Rough figures, taken from calculations and perturbed at random

Calculations on the P-on-Ge substitution immediately neighbouring the P-on-Ge substitution in zinc-blende SiGe (an ordered alloy) with approximate HSE06 (remark: P_Ge–P_Ge(0) can rearrange into a lower defect; P_Ge–P_Ge can rearrange into a lower defect) yield a binding energy for all-neutral constituents of -0.14 eV.

With approximate r2SCAN, we obtain for interstitial W, q = +2 in Y2O3 (bixbyite, unpaired electrons: 2) a migration barrier (in all three dimensions) of 2.05 eV.

With approximate HSE06, we obtain for Zn substituting for Ga as a nearest neighbour of substitutional Sn on the In site in InGaZnO4 (space group P2/m) (an ordered alloy) a binding energy of the pair in charge state 0 of 0.39 eV.

Calculations on Hf_Sn with a neighbouring V_Sn, q = -4 in SnO2 (space group P42/mnm) (rutile) with approximate r2SCAN (remark: r2SCAN's barrier changed by -0.36 eV from the smaller supercell to the larger, so it may not be converged in the cell's size) yield a hopping barrier for long-range diffusion (along [0 0 1]) of 3.41 eV.

Calculations on the Al_B-N_B complex in h-BN (space group P63/mmc) with approximate HSE06 (remark: some electrons of Al_B–N_B(-2) may be the host's own; the host may rearrange around Al_B–N_B(-2)) yield a transition level below conduction band (0/-2) of 1.04 eV.

With approximate HSE06, we obtain for the O_N-V_N pair in wurtzite GaN (space group P63mc) an energy lowering upon pairing, O_N(+1) + v_N(0) → O_N–v_N(+1) of 0.06 eV.

Calculations on the Hf_Al-Si_Al complex in θ-Al2O3 with approximate HSE06 yield a complex binding energy, Hf_Al(-1) + Si_Al(+1) → Hf_Al–Si_Al(0) of 0.85 eV.

Calculations on the F_O-Mg_Hf complex in monoclinic HfO2 (space group P21/c) with approximate HSE06 (remark: the host may rearrange around F_O–Mg_Hf(+1)) yield a thermodynamic +1/-1 level above the valence band of 1.35 eV.